Rough figures, taken from calculations and perturbed at random

HfZrO4 (Pc), Mg on Hf's site next to interstitial H, an ordered alloy
functional: approximate HSE06
E_bind for (Mg_Hf-H_i)^- from Mg_Hf^2- + H_i^+ (energy released on pairing): 0.71 eV

rhombohedral LaAlO3 (R-3c), nearest-neighbor Hf_Al–Sr_La pair
functional: approximate HSE06
E_bind for (Hf_Al-Sr_La)^2+ from Hf_Al^+ + Sr_La^+ (energy released on pairing): 0.13 eV

MgO, Na–vacancy pair moving on the Mg sublattice, 3- charge state
functional: approximate r²SCAN
remark: The guest and the vacancy have formal charges of one sign, so they may repel, and be kept together only by the definition
migration barrier in all three dimensions: 1.64 eV

4H-SiC (P63mc), nearest-neighbor As_Si–O_i pair
functional: approximate HSE06
E_bind for EF = Ev + Eg/2 (energy released on pairing): 0.04 eV

h-BN (P63/mmc), B on N's site next to B on N's site
functional: approximate HSE06
E_bind for (B_N-B_N)^- from B_N^- + B_N^0 (energy released on pairing): 2.86 eV

Sc2O3 (Ia-3), interstitial Zn (Zn_i) diffusion, bixbyite, 2+ charge state
functional: approximate r²SCAN
migration barrier in all three dimensions: 0.84 eV

GaAs, nearest-neighbor V_As–V_Ga pair
functional: approximate HSE06
remark: v_As can rearrange into a lower defect; v_Ga can rearrange into a lower defect
E_bind for (V_As-V_Ga)^2- from V_As^+ + V_Ga^3- (energy released on pairing): 2.11 eV

Nb, interstitial N (N_i) diffusion
functional: approximate r²SCAN
migration barrier in all three dimensions: 1.54 eV

baddeleyite-type HfO2, nearest-neighbor V_O–V_O pair
functional: approximate HSE06
(3+/4+) transition level above the valence band: 3.53 eV

alpha-Al2O3 (R-3c), Ga on Al's site next to Zn on Al's site
functional: approximate HSE06
E_bind for (Ga_Al-Zn_Al)^- from Ga_Al^0 + Zn_Al^- (energy released on pairing): 0.13 eV

TiC (Fm-3m), Zr–vacancy pair moving on the Ti sublattice, rock-salt
functional: approximate r²SCAN
remark: The C atoms round a vacancy of Ti can bond to each other in many ways, of which a search meets only some
migration barrier in all three dimensions: 5.59 eV

A-type La2O3, nearest-neighbor F_O–Ge_La pair
functional: approximate HSE06
(0/2+) transition level above the valence band: 3.09 eV

ZrN (Fm-3m), Cu–vacancy pair moving on the Zr sublattice, rock-salt
functional: approximate r²SCAN
migration barrier in all three dimensions: 3.58 eV

GaP, nearest-neighbor Zn_Ga–Zn_Ga pair
functional: approximate HSE06
E_bind for (Zn_Ga-Zn_Ga)^- from Zn_Ga^- + Zn_Ga^- + h⁺ (energy released on pairing): -0.15 eV

quartz-type GeO2, nearest-neighbor Al_Ge–H_i pair
functional: approximate HSE06
(0/+) donor level above the valence band: 0.56 eV

C (Fd-3m), Mg_C
functional: approximate HSE06
(0/+) donor level above the valence band: 1.35 eV

2H-WSe2, nearest-neighbor Nb_W–H_i pair
functional: approximate HSE06
E_bind for EF = Ev + Eg/2 (energy released on pairing): 0.7 eV

monoclinic ZrO2 (P21/c), C on O's site next to Cl on O's site
functional: approximate HSE06
remark: a level of C_O–Cl_O may be missing
(3+/4+) transition level above the valence band: 2.63 eV

HfSiO4 (I41/amd), nearest-neighbor Ti_Hf–V_Hf pair
functional: approximate HSE06
remark: Ti_Hf–v_Hf(-4) may not be converged; Ti_Hf–v_Hf(-5) may not be converged
(5-/4-) transition level above the valence band: 5.51 eV

2H-WS2, nearest-neighbor Nb_W–O_S pair
functional: approximate HSE06
E_bind for neutral defects (energy released on pairing): 0.05 eV

ZnTe, interstitial Br (Br_i) diffusion, 1+ charge state
functional: approximate r²SCAN
remark: The final single points moved r2SCAN's barrier by -0.15 eV, so it depends on the k-points, or on which electronic state a run finds
migration barrier in all three dimensions: 0.55 eV

2H-MoS2 (P63/mmc), nearest-neighbor V_Mo–H_i pair
functional: approximate HSE06
E_bind for (V_Mo-H_i)^2- from V_Mo^2- + H_i^0 (energy released on pairing): 2.06 eV

alpha-quartz SiO2 (P3221), nearest-neighbor Sn_Si–Li_i pair
functional: approximate HSE06
remark: the host may rearrange around Sn_Si–Li_i(-1)
(-/0) acceptor level above the valence band: 5.5 eV

GaSb, interstitial Br (Br_i) diffusion, 1- charge state
functional: approximate HSE06
remark: In r2SCAN, at the highest saddle, a mostly filled level lies 0.26 eV above the host's conduction edge, so with that method's gap the defect may not hold this charge there
migration barrier in all three dimensions: 0.68 eV

beta-Si3N4, nearest-neighbor C_N–Mg_Si pair
functional: approximate HSE06
remark: C_N–Mg_Si can rearrange into a lower defect
E_bind for (C_N-Mg_Si)^+ from C_N^+ + Mg_Si^0 (energy released on pairing): 0.83 eV

Y2O3 (Ia-3), P migration by the interstitial mechanism, bixbyite, charge -1
functional: approximate r²SCAN
migration barrier in all three dimensions: 1.75 eV

wurtzite GaN (P63mc), Al on Ga's site next to Li on Ga's site
functional: approximate HSE06
(2-/-) double acceptor level above the valence band: 1.26 eV

diamond cubic Si (Fd-3m), Pt on Si's site next to interstitial Na
functional: approximate HSE06
(-/0) acceptor level below the conduction band: 0.15 eV

YOF (R-3m), interstitial Ta (Ta_i) diffusion, rhombohedral, 5+ charge state
functional: approximate HSE06
remark: In r2SCAN a form with the displaced host atom further from the guest, or the host further rearranged, lies up to 0.3 eV below the lowest compact form; In r2SCAN the search met a form with two or more host atoms on other elements' sites, 3.6 eV under the path's top; The r2SCAN search in 96 sites also met a path whose top is at only about 2.0 eV
energy barrier for migration within the (0 0 1) plane: 3.34 eV

zinc-blende InP (F-43m), vacancy of In next to a vacancy of P
functional: approximate HSE06
remark: v_In(0) can rearrange into a lower defect; the host may rearrange around v_In(0); v_In can rearrange into a lower defect
E_bind for neutral defects (energy released on pairing): 3.29 eV

ZnSe, interstitial Sb (Sb_i) diffusion, 1+ charge state
functional: approximate HSE06
migration barrier in all three dimensions: 0.28 eV

LiTaO3 (R3c), interstitial F (F_i) diffusion, rhombohedral, 1+ charge state
functional: approximate HSE06
remark: The r2SCAN search in 80 sites also met a path whose top is at only about 2.2 eV; At the highest saddle the closed shell isn't the lowest electronic state
migration barrier in all three dimensions: 2.89 eV